These calculated values have been blurred a little, so none is exact

[approximate DFT-HSE06] monoclinic HfO₂ (space group No. 14), In-on-Hf substitution paired with a F-on-O substitution (In_Hf–F_O): binding energy (positive if they attract) (F_O(-1) + In_Hf(-1) → F_O–In_Hf(-2)) = 1.64 eV